Surrogate-model predictions for known or invented materials (not calculations):

With ML-r²SCAN, we obtain for hexagonal Ga4SiC2 (No. 194) an enthalpy of formation of 0.19 eV/atom. Calculations on tetragonal Ga2ZnPt2K (No. 129) with ML-r2SCAN+rVV10 yield an enthalpy of formation of -0.49 eV/atom.